Estimated by a model fitted to DFT

compound  space group  case  method  pair binding energy (Bi_Si(+1) + F_i(-1) → Bi_Si–F_i(0)) [eV]
4H-SiC  P63mc  Bi on Si's site next to interstitial F  surrogate HSE06  0.9